Estimated by a model fitted to DFT

* h-BN (space group P63/mmc), Al on B's site next to Se on N's site: surrogate HSE06 binding energy (positive if they attract) (Al_B(-1) + Se_N(0) → Al_B–Se_N(-1)) 2.99 eV
* monoclinic Ga2O3, Nb-Ga pair (Nb_Ga–Ga_i): surrogate HSE06 binding energy (positive if they attract) (between neutral defects) 0.68 eV
* antiferrodistortive SrTiO3, Ca-Sc pair (Ca_Sr–Sc_Ti): ML-HSE06 binding energy (positive if they attract) (Ca_Sr(0) + Sc_Ti(-1) + h⁺ → Ca_Sr–Sc_Ti(0)) -0.02 eV
* sinoite (Si2N2O), Cu-Na pair (Cu_i–Na_i): ML-estimated HSE06 binding energy (positive if they attract) (Cu_i(+1) + Na_i(+1) → Cu_i–Na_i(+2)) -0.55 eV
* corundum Al2O3, migration of the Y interstitial, triply positive: surrogate r2SCAN migration barrier 3.82 eV
* hexagonal GaN, Ta-Cu pair (Ta_Ga–Cu_i): ML-estimated HSE06 (remark: shallow levels aren't counted) transition level above valence band (+1/0) 3.01 eV
* zinc-blende ZnS, migration of the Ni interstitial, doubly positive: ML-predicted r2SCAN migration barrier 0.62 eV
* wurtzite ZnO, vacancy-Cr pair (V_Zn–Cr_i): ML-predicted HSE06 binding energy (positive if they attract) (between neutral defects) 6.35 eV